Learned estimates of DFT results for known or invented materials (not simulated directly):

Formula & Symmetry & System & Theory & Remark & Result \\
\hline
Sr2UN3 & Fddd & - & ML-r2SCAN and HSE06 & - & static dielectric constant ε_0 26 \\
Fm-3m BaS(100) on P43212 ZnP2(001) & - & - & ML-r2SCAN+rVV10 & this method failed a lab check & work of separation 0.6 J m⁻² \\
ZnGeAsP (102) surface & I212121 & - & ML-r2SCAN & - & meta-GGA (r2SCAN) adsorption energy for *O 0.3 eV \\
BaK2MgV2O8 & P-3 & N-on-O substitution & ML-HSE06 & further charges may be stable & (0/-) level relative to the valence band maximum 2.4 eV \\